# Approximate values from a learned model for known or invented materials

## amorphous Si78B13Al9 oxynitride with 24% N
ML-r2SCAN+rVV10 results
remark: a learned potential made the glass
Young's modulus (Y): 97 GPa

## bismuth oxide fluoride (space group P4/nmm), temperature: 300 K
ML-r2SCAN+rVV10 results
isotopically pure κph: 3.1 W/m-K

## Sc18Ga6Sn4O5 (space group C2/m)
ML-r2SCAN+rVV10 results
bare plasma frequency ωpl: 1.5 eV

## SrMg3GeSi (0001) surface (space group R-3m)
ML-RPBE results
RPBE adsorption energy of CO: -0.4 eV